Properties predicted by machine learning for materials that may not exist (not simulated directly):

We ran ML-r2SCAN meta-GGA on Ag2HfIrO5 (space group Cmc21) and found that its mass density is 9.4 g cm⁻³.
When Na3AlGaB3O9 (space group P3m1) (at 300 K) is calculated with ML-r2SCAN meta-GGA, the frequency at 50% cumulative lattice thermal conductivity is 68.0 cm-1.
When ordered Zr1.5Ti3.5Si3 (space group P-62m) is calculated with ML-r2SCAN meta-GGA, the total density of states (TDOS) at EF is 0.534 per eV per atom.
When Ta2MnSi3 (space group P63/mmc) is calculated with ML-r2SCAN meta-GGA, the ε′(633 nm) is 8.2.